Calculated results with some random noise added

According to approximate HSE06, a substitutional C impurity at the O site paired with a substitutional C impurity at the O site in corundum (Al$_2$O$_3$) (remark: C_O–C_O(+6) may not be converged; C_O–C_O(+4) may not be converged; the host may rearrange around C_O–C_O(+4); a level of C_O–C_O may be missing) has a transition level above valence band (+6/+4) of 1.49 eV.
At the approximate HSE06 level, a substitutional N impurity at the Te site paired with a Zn vacancy defect in TeZn in F-43m, No. 216 (remark: N_Te–v_Zn can rearrange into a lower defect) shows a transition level above valence band (-1/-2) of 0.89 eV.
According to approximate HSE06, Zr on Hf's site next to interstitial O in HfO2 in Pca21 (remark: the host may rearrange around Zr_Hf–O_i(+2)) has a transition level above valence band (+2/0) of 1.46 eV.
At the approximate HSE06 level, a substitutional Si impurity at the Ga site paired with a N vacancy defect in wurtzite GaN (remark: Si_Ga–v_N(+4) may not be converged) shows a transition level above valence band (+4/+2) of 0.43 eV.